Estimates, from a fitted model

Columns: ML-estimated thermal conductivity [W/(m K)]; ML-estimated average atomic volume [Å³]
Nb2NiS5 (niobium nickel sulfide) | 3.85 18.30
Rb2PbI6 | 0.348 44.5
Ba1.59Y0.001F1.41 (barium yttrium fluoride) | 20.7 26.7
Si2I6O25 | 3.66 14.93
ZrTeSe | 3.28 27.2
V0.155Sn0.664Ge0.166S2 | 1.62 23.9
Ni2O3 (nickel oxide) | 9.4 9.26
Mg8SiSn3 | 3.84 24.6
SrZn1.96Cd0.04Sb2 (strontium zinc cadmium antimonide) | 1.84 27.0
Ca2.958Mn0.003Fe0.099Al1.649Ga0.291C3O12 (Ia-3d, cubic) | 4.65 10.62
Rb0.8Tl0.2BiS2O8 (P-1, triclinic) | 1.21 14.56
K(CdAs)2 (I4/mmm, tetragonal) | 1.66 26.2
Sb0.75Cd0.25Zn2 | 14.6 21.3
Ag4I2O | 0.309 24.0
Nb1.03Pd0.12Te1.88 (niobium palladium telluride) | 1.51 25.7
In1.88Sb0.1086Ga0.0034S3 | 1.38 23.1
HfY4O8 (hafnium yttrium oxide) | 2.93 13.72
RbAlSe2 (rubidium aluminum selenide) | 1.19 30.7
Sm2Ge2O7 | 2.56 13.20
RbSmMgSe3 (rubidium samarium magnesium selenide) | 1.22 29.8
OsISCl2 | 1.86 25.9
Er4AgAs14PdPt24 | 5.3 16.79
La2NiP (lanthanum nickel phosphide) | 2.00 24.6
As3Ni | 16.2 17.59